Learned estimates of DFT results for materials that may not exist (not simulated directly).

formula & symmetry & method & remark & predicted excess of the optical onset over the energy gap [eV] \\
\hline
SrZrTe$_3$ (strontium zirconium telluride) & C2/m, no. 12 & ML-r²SCAN+rVV10 shifted to the HSE06 gap & - & 0.436 \\
coffinite (uranium(IV) silicate) & - & ML-r²SCAN+U shifted to the HSE06 gap & - & 0.103 \\
TlSe$_2$O$_5$ & C2/c, no. 15 & ML-r²SCAN+rVV10 shifted to the HSE06 gap & - & 0.107 \\
SrK$_2$SiF$_8$ & P2/m, no. 10 & ML-r²SCAN shifted to the HSE06 gap & - & 0.386 \\
SrSm$_3$NpVB$_6$O$_{20}$ & P-1, no. 2 & ML-r²SCAN shifted to the HSE06 gap & 4f levels left out & 0.443 \\
orthorhombic Rb3TbTi3O8(OH)2 & #62 & ML-r²SCAN shifted to the HSE06 gap & 4f levels left out & 0.129 \\
Li$_2$Ni$_2$NpO$_6$ (lithium nickel neptunium oxide) & C2/m, no. 12 & ML-r²SCAN+U shifted to the HSE06 gap & - & 0.186 \\
C$_{14}$H$_{11}$N$_3$S$_2$ & P-1, no. 2 & ML-r²SCAN+rVV10 shifted to the HSE06 gap & - & 0.064 \\
KBaP$_3$O$_9$ & P-6c2, no. 188 & ML-r²SCAN shifted to the HSE06 gap & - & 1.143 \\
Na$_2$MnCrO$_4$ (sodium manganese chromium oxide) & C2/c, no. 15 & ML-r²SCAN+U shifted to the HSE06 gap & - & 0.193 \\
ordered Mg$_{1.5}$Zn$_{0.5}$As$_3$PO$_{12}$ & P-1, no. 2 & ML-r²SCAN shifted to the HSE06 gap & - & 0.492 \\
K$_2$NaBe$_2$F$_7$ (potassium sodium beryllium fluoride) & P-42$_1$m, no. 113 & ML-r²SCAN shifted to the HSE06 gap & - & 0.239 \\